| compound | space group | functional | long-wavelength refractive index |
|---|---|---|---|
| Nb3SIBr3Cl3 | P3m1, #156 | ML-r2SCAN+rVV10 shifted to the HSE06 gap | 2.59 |
| SrCa2TiGeO7 | C2/c, #15 | ML-r2SCAN shifted to the HSE06 gap | 1.99 |
| SrFe2S4 | P4mm, #99 | ML-r2SCAN+rVV10 shifted to the HSE06 gap | 2.54 |
| BaCo2(As2O7)F2 | Pmmn, #59 | ML-r2SCAN+U shifted to the HSE06 gap | 1.73 |
| NaTiMoF6 | C2/c | ML-r2SCAN+U shifted to the HSE06 gap | 1.512 |
| Ba2NiMgFe2F14 | C2/c, #15 | ML-r2SCAN+U shifted to the HSE06 gap | 1.542 |
| K2SrCeO4 | P2/m, #10 | ML-r2SCAN+rVV10 shifted to the HSE06 gap | 1.83 |
| CsTaSi3O9 | P-6c2, #188 | ML-r2SCAN shifted to the HSE06 gap | 1.67 |
| Cs4Ca4Br9F3 | Pm-3m | ML-r2SCAN+rVV10 shifted to the HSE06 gap | 1.70 |
| K2CuF8 | I4/mmm | ML-r2SCAN shifted to the HSE06 gap | 1.68 |
| Cs2MgPd3F12 | C2/m, #12 | ML-r2SCAN+U shifted to the HSE06 gap | 1.79 |
| CsRbAl2Br8 | R-3, #148 | ML-r2SCAN+rVV10 shifted to the HSE06 gap | 1.71 |
| Ra2YTaO6 | C2/m | ML-r2SCAN shifted to the HSE06 gap | 2.02 |
| Mg5Ge2P6 | Pbam | ML-r2SCAN+rVV10 shifted to the HSE06 gap | 3.12 |
| Rb2ICaCl5 | P4/mmm, #123 | ML-r2SCAN+rVV10 shifted to the HSE06 gap | 1.76 |
| Sr3BiRhO6 | R-3c, #167 | ML-r2SCAN shifted to the HSE06 gap | 2.24 |